ML-r2SCAN+rVV10 gives amorphous 49.6B2O3·47.3SiO2·3.1Li2O (remark: a learned potential made the glass) an E-modulus of 34.5 GPa.
ML-r2SCAN+rVV10 gives In13Ca2Sb (P4/mmm, No. 123) a shear modulus of 9.0 GPa.
ML-r²SCAN predicts that GaHf2SbO8 (Immm) has an electron band mass of 0.42 m₀.
an ML model of a learned potential gives amorphous Si65La18Sr17 oxynitride with 40% N a density ρ of 3.85 g/cm³.
ML-r2SCAN+rVV10 with HSE06 band edges gives In(101) on LiCl(001) (rock salt structure) a Schottky barrier to the conduction band of 3.65 eV.
ML-r²SCAN gives amorphous Al63Zr37 oxynitride with 47% N (remark: a learned potential made the glass) an ε(0) of 16.5.
an ML model of a learned potential predicts that amorphous Si14As13Te18Se55 has a density ρ of 4.05 g/cm³.
ML-r²SCAN predicts that Au12Cu2InAl2Mg (R3m, No. 160) has a predicted band-gap energy of 0.00 eV.